# Properties predicted by machine learning for known or invented materials

Task: estimate the ML-DFT-HSE06 result for rubidium chromate (Pnma).
Answer: R (below Eg) 0.057

Task: estimate the ML-DFT-HSE06 result for BaZnTeO₅ (C2/c).
Answer: predicted spin-orbit-corrected direct band-gap energy 3.5 eV

Q: What does ML-DFT-HSE06 give for Zn12ScSnTi4O7Tc11 (Pc)?
A: The V/N is 13 A^3/atom.

Q: What does ML-r2SCAN+rVV10 shifted to the HSE06 gap give for O₁₀H₁₇Cl₄N₃V (P-1)?
A: The direct optical absorption coefficient α at λ = 589 nm is 0 per μm.

Q: What does ML-DFT-r2SCAN give for Cd₃SeS₂ (Cmc2₁)?
A: The frequency ω of the strongest infrared-active mode is 222 1/cm.

Q: What does ML-r2SCAN+rVV10 give for Ba₄Ni₄Bi₃Sb₅ (P-4m2)?
A: The imaginary part of the dielectric function at 633 nm is 9.

Task: estimate the ML-r2SCAN+U result for K₂EuGeS₅ (P2₁/c).
Answer: Weiss temperature 0 K

Q: What does ML-DFT-r2SCAN give for ordered Ba₀.₅Ca₀.₅Ag (C222₁)?
A: The interband ε2 at 2 eV is 9.

Q: What does ML-r2SCAN+U shifted to the HSE06 gap give for Na₆ZrTaIrO₉ (C2)?
A: The direct optical absorption coefficient α at λ = 589 nm is 0 per μm.

Q: What does ML-r2SCAN+U+rVV10 shifted to the HSE06 gap give for KCo₂PtBr₈ (R-3)?
A: The ordinary index no at 589 nm (E ⊥ c) is 2.5.

Task: estimate the ML-DFT-r2SCAN result for Zr₅Sb₃In (P6₃/mcm).
Answer: interband ε2 at 1 eV 40

Task: estimate the ML-DFT-r2SCAN result for Na₂HgGeO₄ (Fmm2).
Answer: V/N 14 A^3/atom

Task: estimate the ML-DFT-r2SCAN result for SrCa₃Mg₁₂Cu₃W (Pm-3m).
Answer: average interband dielectric loss factor ε″ over the 800–2500 nm band 39

Task: estimate the ML-DFT-r2SCAN result for Ca₂LaAg₆ (P6/mmm).
Answer: absorption cross section per particle volume (C_abs/V) for a small sphere immersed in water, 400 to 700 nm 37 μm²/μm³

Q: What does ML-DFT-r2SCAN give for lithium hexafluoroniobate (C2/m)?
A: The energy separation to the next conduction band is 0.0 eV.

Q: What does ML-r2SCAN+rVV10 give for TiN(100) grown on PrMg(100)?
A: The CPD is 0.2 eV.

Task: estimate the ML-r2SCAN+rVV10 and r2SCAN result for Cs₃Mg₆Al₄Si₃Sb₂As₃ (P-3).
Answer: mean energy of the longitudinal polar phonons 25 meV

Task: estimate the ML-r2SCAN+rVV10 result for C6H4AgN6O2 (P21/m).
Answer: vibrational free energy at 298 K 146 meV/atom

Task: estimate the ML-r2SCAN+rVV10 result for RhVTe₄ (P-6m2).
Answer: Debye characteristic temperature 180 K

Q: What does ML-DFT-r2SCAN give for Ga5C3N (P63/mmc) (at 300 K)?
A: The anharmonic linewidth/frequency (heat-capacity-weighted, %) is 2.4.

Task: estimate the ML-DFT-r2SCAN result for Y₂ZrMoO₈ (I-4).
Answer: predicted spin-orbit-corrected direct band-gap energy 3.0 eV

Q: What does ML-DFT-r2SCAN give for YAl₂Pt (Cmcm)?
A: The interband ε2 at 0.75 eV is 24.

Task: estimate the ML-r2SCAN shifted to the HSE06 gap + spin-orbit coupling result for LaBiO₂Se (P2₁/m).
Answer: photovoltaic efficiency limit of a 0.5 μm film from direct optical transitions 7 %

Task: estimate the ML-r2SCAN+U result for Er7V9O24 (P2221).
Answer: splitting between the top valence band and the next same-spin band 0.00 eV